Machine-learning estimates, not calculations

| Crystal | Method | Remark | W_sep [J/m^2] |
|---|---|---|---|
| CrB4(101) covered by PtGe(001) | ML-estimated r²SCAN+rVV10 | - | 2.41 |
| MoB2(10-11) covered by Ti3SiC2(0001) | ML-estimated r²SCAN+rVV10 | - | 5.41 |
| Pnma Co2Si(100) on P63/mmc Tc(0001) | ML-estimated r²SCAN+rVV10 | - | 4.93 |
| Pm-3m LaAlO3(110) on Pnma Ca3SiO(100) | ML-estimated r²SCAN+rVV10 | - | 1.13 |
| Cmcm TiSi2(010) on Pnma GdAlO3(100) | ML-estimated r²SCAN+rVV10 | this method failed a lab check: work of separation | 1.8 |
| Si3Ge(110) [diamond structure (100)] covered by CaCN2(01-12) | ML-estimated r²SCAN+rVV10 | - | 0.64 |
| WSi2(110) covered by Zr2Ni(110) | ML-estimated r²SCAN+rVV10 | - | 4.09 |
| SrAu2O4(110) covered by Ni3Si(111) | ML-estimated r²SCAN+rVV10 | this method failed a lab check: work of separation | 3.29 |
| SrN6(011) covered by Ta5Ge3(110) | ML-estimated r²SCAN+rVV10 | this method failed a lab check: work of separation | 1.45 |
| InS(101) covered by GaS(0001) | ML-estimated r²SCAN+rVV10 | - | 0.33 |
| Cmcm YSi(001) on Pm-3m Ca3SnO(110) | ML-estimated r²SCAN+rVV10 | this method failed a lab check: work of separation | 0.99 |
| CaWO4(001) covered by Ta2AlC(0001) | ML-estimated r²SCAN+rVV10 | this method failed a lab check: work of separation | 2.1 |
| Re(0001) on LaGaO3(120) (orthorhombic perovskite structure) | ML-estimated r²SCAN+rVV10 | this method failed a lab check: a work of adhesion's change between two substrates | 1.66 |
| Pt2Si(100) covered by Nb2Se(001) | ML-estimated r²SCAN+rVV10 | - | 1.59 |
| CsAgO(110) covered by CaP(10-10) | ML-estimated r²SCAN+rVV10 | - | 0.9 |
| Ni(001) on Al-ended Nb2AlC(0001) (211 MAX structure) | ML-estimated r²SCAN+rVV10 | this method has passed no lab check, and failed one on pairs that react | 4.67 |